Estimated by a model fitted to DFT

ML-r2SCAN+rVV10 run on cubic KCl(100)/hexagonal BaNiO₃(11-20) junction finished: work of separation = 0.59 J/m²
ML-r2SCAN+rVV10 run on P4/mbm Nb3B2(100) on Pm-3m HfRu(110) finished: work of separation = 4.49 J/m²
ML-r2SCAN+rVV10 run on rhombohedral LiPb(10-11)/tetragonal Pa(110) junction finished: work of separation = 2.71 J/m²
ML-r2SCAN+rVV10 run on Pca21 HfO2(100) on P4/nmm Ba2OTe(001) finished: work of separation = 0.86 J/m²
ML-r2SCAN+rVV10 run on Pm-3m ScPd3(110) on C2/m Ti8Se3(001) finished: work of separation = 3.43 J/m²
ML-r2SCAN+rVV10 run on rhombohedral Sb(0001)/rhombohedral ScCl₃(0001) junction (remark: this method failed a lab check: work of separation) finished: work of separation = 0.21 J/m²
ML-r2SCAN+rVV10 run on Ti-terminated Ti₂SnC(0001) (211 MAX type)/Ir(001) interface (remark: this method has passed no lab check, and failed one on pairs that react) finished: work of separation = 6.81 J/m²
ML-r2SCAN+rVV10 run on Y₂Si₂O₇(110) (thortveitite type)/Ag(001) interface (remark: this method failed a lab check: a work of adhesion's change between two substrates) finished: work of separation = 0.74 J/m²